Estimates, from a fitted model

# ML-estimated Debye temperature [K]; ML-estimated enthalpy of formation [eV atom⁻¹]; ML-estimated atomic volume Ω [Å^3]; ML-estimated linear coefficient of thermal expansion [ppm/K]
Zn2Si is 410 -0.06 17.4 14
Na2Ti2Bi2O (sodium titanium bismuth oxide) is 180 -1.07 21 21
Nb5GaSi2 (niobium gallium silicide) is 460 -0.57 16.2 8
Dy4IrPd is 180 -0.68 24 11
Ce-Mn compound CeMn2 is 240 -0.13 18.2 13
SrMn3Zn2As4 (strontium manganese zinc arsenide) is 270 -0.58 21 16
LaSn4Ge2Ir is 220 -0.48 23 14
Zr-Bi-Ni compound ZrBiNi is 260 -0.48 19.4 12
Mo4Sm2Al3C3 (molybdenum samarium aluminum carbide) is 450 -0.41 15.3 8
Gd1 Ni2 Pt3 Si5 is 330 -0.74 14.9 10
NdFe4Si12 (neodymium iron silicide) is 650 -0.36 13.8 10
TaSnSe2 (tantalum tin selenide) is 190 -0.74 23 10
V4Ir2O (vanadium iridium oxide) is 380 -0.91 12.6 9
SrCu2P2 (strontium copper phosphide) (I4/mmm) is 340 -0.66 17.0 17
Cl1 F6 H6 Mn1 O3 V1 is 300 -1.89 11.4 19
Nb-Re-Sn compound NbReSn is 270 -0.11 18.6 7.7